Learned estimates of DFT results for real and hypothetical materials (not simulated directly)

With ML-r²SCAN+rVV10 with HSE06 band edges, we obtain for the interface between indium(101) and β-gallia-structured gallium oxide (100) an n-type Schottky barrier of 0.29 eV.
With ML-r²SCAN+rVV10 with HSE06 band edges, we obtain for the interface between CuZn(110) and beryllium aluminate (100) an n-type Schottky barrier of 4.90 eV.
With ML-r²SCAN+rVV10 with HSE06 band edges, we obtain for NiAl(110) on PbWO4(101) (scheelite structure) an n-type Schottky barrier of 1.74 eV.
Calculations on Pb(001) on MgCO3(10−14) (calcite structure) with ML-r²SCAN+rVV10 with HSE06 band edges yield an n-type Schottky barrier of 2.44 eV.
Calculations on the interface between nickel(111) and lithium gallate (100) with ML-r²SCAN+rVV10 with HSE06 band edges yield an n-type Schottky barrier of 1.85 eV.
Calculations on the interface between cobalt(0001) and zinc aluminate (001) with ML-r²SCAN+rVV10 with HSE06 band edges yield an n-type Schottky barrier of 2.65 eV.
With ML-r²SCAN+rVV10 with HSE06 band edges, we obtain for La(111) on Sc2Si2O7(110) (thortveitite structure) an n-type Schottky barrier of 1.21 eV.
With ML-r²SCAN+rVV10 with HSE06 band edges, we obtain for the interface between scandium(0001) and β-gallia-structured gallium oxide (100) an n-type Schottky barrier of -0.01 eV.
Calculations on the interface between barium(110) and lanthanum scandate (010) with ML-r²SCAN+rVV10 with HSE06 band edges yield an n-type Schottky barrier of 1.63 eV.
Calculations on the interface between nickel(001) and cuprous oxide (111) with ML-r²SCAN+rVV10 with HSE06 band edges yield an n-type Schottky barrier of 1.00 eV.
Calculations on the interface between vanadium(110) and Sr-terminated strontium hafnate (010) with ML-r²SCAN+rVV10 with HSE06 band edges yield an n-type Schottky barrier of 1.26 eV.
Calculations on the interface between palladium(111) and scandium oxide (110) with ML-r²SCAN+rVV10 with HSE06 band edges yield an n-type Schottky barrier of 2.98 eV.